Surrogate-model predictions

ML-predicted HSE06 run on hafnon, HfSiO4, Sc_Hf substitution beside substitutional F on the O sublattice finished: charge-neutral pair binding energy = 6.44 eV
ML-HSE06 run on 4H-SiC, In_C-S_C pair finished: reaction energy gain for In_C(-1) + S_C(0) → In_C–S_C(-1) = 0.28 eV
ML-estimated HSE06 run on m-HfO2, I occupying one O site and one Al atom in place of a host Hf atom side by side finished: binding energy of the neutral pair = 6.41 eV
estimated HSE06 run on tungstenite (WS2) (P63/mmc), Fe_W substitution next to tantalum replacing a tungsten atom finished: binding energy when E_F lies at mid-gap = -0.06 eV
ML-HSE06 run on α-Al2O3, extra Co atom between lattice sites next to interstitial Co finished: charge-neutral pair binding energy = 1.18 eV
surrogate HSE06 run on CuAu-I ordered InGaAs2 (P-4m2), nearest-neighbour pair of an extra K atom between lattice sites and the Y-on-Ga substitution, an ordered alloy finished: binding energy of the complex formed via Y_Ga(0) + K_i(+1) → Y_Ga–K_i(+1) = 0.09 eV
estimated HSE06 run on silicon, fluorine atom at an interstitial site beside a Pd_Si substitution finished: neutral-state association energy = 1.34 eV
surrogate HSE06 run on Hf0.5Zr0.5O2 in hafnia's polar orthorhombic form, with Hf and Zr in alternate (001) planes, Cu in place of one Hf atom paired with interstitial O finished: binding energy (positive if they attract) (Cu_Hf(-2) + O_i(-2) → Cu_Hf–O_i(-4)) = 0.16 eV
ML-predicted HSE06 run on wurtzite AlN (P63mc), H interstitial immediately neighbouring the In_Al substitutional defect finished: binding energy of the -1 complex = 0.19 eV
ML-predicted HSE06 run on hexagonal GaN, nearest-neighbour pair of one Be atom in place of a host Ga atom and a single N atom replacing Ga finished: binding energy in the neutral charge state = 2.19 eV
ML-predicted HSE06 run on alpha-quartz SiO2 (P3221), nearest-neighbour configuration of the O interstitial and N on the O sublattice finished: binding energy (positive if they attract) (N_O(+1) + O_i(+1) → N_O–O_i(+2)) = 1.85 eV
ML-estimated HSE06 run on BN (F-43m), Sb-on-B substitution paired with a single Hf atom replacing B at nearest-neighbour distance finished: complex binding energy with E_F at the conduction band's bottom = 1.82 eV